ML estimates (not simulated directly):

We ran ML-r2SCAN+rVV10 with HSE06 band edges on Fm-3m Li3Sb(110) on R-3m GeSb2Te4(0001) and found that its conduction-band offset (film minus the substrate) is 1.2 eV.